Estimated by a model fitted to DFT

{"compound": "tetragonal Co2B(101) on a hexagonal PdTe(10-10) substrate", "method": "ML-r2SCAN+rVV10", "work per unit area to separate the interface into two free surfaces [J/m2]": 2.04}
{"compound": "cubic MgCu2(111) on a rhombohedral Bi2Te2Se(0001) substrate", "method": "ML-r2SCAN+rVV10", "remark": "this method failed a lab check: work of separation", "work per unit area to separate the interface into two free surfaces [J/m2]": 1.02}
{"compound": "tetragonal Pd4Se(001) on a cubic Cu3VS4(100) substrate", "method": "ML-r2SCAN+rVV10", "remark": "this method failed a lab check: work of separation", "work per unit area to separate the interface into two free surfaces [J/m2]": 1.88}
{"compound": "tetragonal V8N(100) on a cubic InP(100) substrate", "method": "ML-r2SCAN+rVV10", "remark": "this method failed a lab check: work of separation", "work per unit area to separate the interface into two free surfaces [J/m2]": 3.49}
{"compound": "cubic HfRu(110) on a hexagonal MnAs(10-11) substrate", "method": "ML-r2SCAN+rVV10", "work per unit area to separate the interface into two free surfaces [J/m2]": 3.05}
{"compound": "tetragonal In2S3(001) on a TiO2(112) (I41/amd) substrate", "method": "ML-r2SCAN+rVV10", "work per unit area to separate the interface into two free surfaces [J/m2]": 0.65}
{"compound": "tetragonal NbAs(103) on a cubic V3Sb(100) substrate", "method": "ML-r2SCAN+rVV10", "work per unit area to separate the interface into two free surfaces [J/m2]": 2.97}
{"compound": "orthorhombic BaI2(100) on an orthorhombic Cs2S(100) substrate", "method": "ML-r2SCAN+rVV10", "work per unit area to separate the interface into two free surfaces [J/m2]": 0.3}
{"compound": "Im-3m Nb(111) on F-43m CdTe(111)B", "method": "ML-r2SCAN+rVV10", "remark": "this method failed a lab check: work of separation", "work per unit area to separate the interface into two free surfaces [J/m2]": 2.44}
{"compound": "hexagonal NbSe2(0001) on a cubic PaAs(100) substrate", "method": "ML-r2SCAN+rVV10", "work per unit area to separate the interface into two free surfaces [J/m2]": 1.64}
{"compound": "TiN(001)/ruthenium diboride-structured OsB2(110) interface", "method": "ML-r2SCAN+rVV10", "remark": "this method has passed no lab check, and failed one on pairs that react", "reversible work per unit area to separate the interface into two free surfaces [J/m2]": 2.07}
{"compound": "tetragonal MoO2(100) on a tetragonal TiAlN2(001) [rock salt (100)] substrate", "method": "ML-r2SCAN+rVV10", "work per unit area to separate the interface into two free surfaces [J/m2]": 2.22}